Rough figures, taken from calculations and perturbed at random.

Modelling Sn replacing Al, Ga or In at the interface of In₀.₅Al₀.₅As grown on (001) In₀.₅Ga₀.₅As (incorporated dose: 1.44x10^14 at/cm2) with approximate r2SCAN meta-GGA, one finds that the ΔE_seg (In₀.₅Ga₀.₅As bulk → interface) is about 0.10 eV.
For a system consisting of substitutional Be on the Ge site at the GaAs/Ge(001) interface (incorporated dose: 0.78x10^14 at/cm2), the approximate r2SCAN meta-GGA energy of segregation from the germanium interior to the interface is -0.63 eV.
The table lists the approximate r2SCAN meta-GGA energy of segregation from the germanium interior to the interface for the Ge/Si(110) heterostructure with an interfacial Ge or Si atom replaced by Bi (incorporated dose: 1.59x10^14 at/cm2) as 0.0 eV.
Next is Se substituting for As at the In₀.₅Al₀.₅As/In₀.₅Ga₀.₅As(001) heterointerface (incorporated dose: 1.44x10^14 at/cm2), where approximate r2SCAN meta-GGA puts the ΔE_seg (In₀.₅Al₀.₅As bulk → interface) at -0.18 eV.
What does approximate r2SCAN meta-GGA give for the ΔE_seg (In₀.₅Ga₀.₅P bulk → interface) of interstitial Cu at the In₀.₅Ga₀.₅P/GaAs(001) interface (incorporated dose: 1.56x10^14 at/cm2)? about 0.00 eV.
The ΔE_seg (Al₀.₅Ga₀.₅As bulk → interface) obtained with approximate r2SCAN meta-GGA for Bi substituting for As at the Al₀.₅Ga₀.₅As/GaAs(001) heterointerface (incorporated dose: 1.56x10^14 at/cm2) is -0.16 eV.
Using approximate HSE06 hybrid DFT, we find that the ΔE_seg (In₀.₅Ga₀.₅P bulk → interface) for S in place of As or P at the interface of In0.5Ga0.5P on GaAs(001) (1.56×10¹⁴ per cm²) is 0.0 eV.
For reference, the approximate r2SCAN meta-GGA ΔE_seg (Si₀.₅Ge₀.₅ bulk → interface) for Si₀.₅Ge₀.₅ on Ge(001) with a substitutional Pb impurity (Ge or Si site) at the interface (incorporated dose: 1.55x10^14 at/cm2) (remark: the alloy is an ordered stand-in) is 0.0 eV.
For the energy of segregation from the germanium interior to the interface for Pb in place of Ge or Si at the interface of Ge on Si0.25Ge0.75(001) (0.79×10¹⁴ per cm²) (remark: the alloy is an ordered stand-in), the approximate r2SCAN meta-GGA value is about 0.0 eV.
If approximate r2SCAN meta-GGA is used for Te in place of As or P at the interface of In0.5Al0.5As on InP(001) (0.72×10¹⁴ per cm²), the resulting ΔE_seg (InP bulk → interface) is 0.0 eV.
